Machine-learning estimates, not calculations

The nearest-neighbour pair of Br at a site normally held by O and the Cr interstitial in anatase TiO2 was studied in ML-predicted HSE06, where its binding energy (positive if they attract) (Fermi level at mid-gap) equals -0.35 eV.
The first-neighbour pair formed by a vacancy left by a missing N atom and one F atom in place of a host N atom in α-GaN was studied in ML-estimated HSE06, where its energy lowering upon pairing, F_N(0) + v_N(-1) → F_N–v_N(-1) equals 0.88 eV.
The Sn_Si-Ti_Si pair in β-Si3N4 was studied in surrogate HSE06, where its binding energy associated with Sn_Si(0) + Ti_Si(-1) → Sn_Si–Ti_Si(-1) equals 0.01 eV.
O on As's site next to interstitial F in zinc-blende GaAs was studied in estimated HSE06, where its binding energy with the Fermi level at mid-gap equals 1.33 eV.
Within ML-estimated HSE06, a complex of a F atom occupying a Si site and an extra, interstitial F atom in silicon is found to have a pair binding energy at total charge 0 of 2.82 eV.
Li on Al's site next to P on Al's site in α-Al2O3 was studied in ML-predicted HSE06, where its binding energy (positive if they attract) (between neutral defects) equals 9.24 eV.
Within ML-HSE06, a complex of the Cu interstitial and a vacancy on the Se sublattice at nearest-neighbour separation in zinc-blende ZnSe [F-43m] is found to have a binding energy (positive if they attract) (v_Se(+2) + Cu_i(+1) → v_Se–Cu_i(+3)) of -0.47 eV.
Ti at a site normally held by B and Ti on the B sublattice on neighbouring sites in BN [F-43m] was studied in ML-predicted HSE06, where its pair binding energy (Ti_B(+1) + Ti_B(+1) → Ti_B–Ti_B(+2)) equals -0.48 eV.